A fitted model's guesses:

[ML-DFT-r2SCAN] Mn₂Sc₂C₃ in No. 12: reflectance (633 nm) = 48.1 %
[ML-DFT-r2SCAN] Hf2NiSi in P21/m: reflectance (633 nm) = 51.4 %